Estimated by a model fitted to DFT

Compound; Space group; Case; Functional; Remark; Result
wurtzite ZnO; P6₃mc, #186; complex of a hafnium dopant on a zinc site and an arsenic dopant on a zinc site (Hf_Zn–As_Zn); estimated DFT-HSE06; shallow levels aren't counted; (3+/2+) thermodynamic transition level above the valence band edge 2.04 eV
ZrHfO₄; Pc, #7; complex of a scandium dopant on a zirconium site and a phosphorus dopant on an oxygen site (Sc_Zr–P_O), ordered arrangement of the alloy atoms; estimated DFT-HSE06; shallow levels aren't counted; (0/2-) thermodynamic transition level above the valence band edge 2.92 eV
HfO₂; Pca2₁, #29; complex of a carbon dopant on an oxygen site and a boron dopant on a hafnium site (C_O–B_Hf); ML-estimated DFT-HSE06; shallow levels aren't counted; (5+/3+) thermodynamic transition level above the valence band edge 2.37 eV
A-La₂O₃; -; complex of the chromium interstitial and a gallium dopant on a lanthanum site (Crᵢ–Ga_La); ML-estimated DFT-HSE06; shallow levels aren't counted; (+/0) thermodynamic transition level above the valence band edge 3.61 eV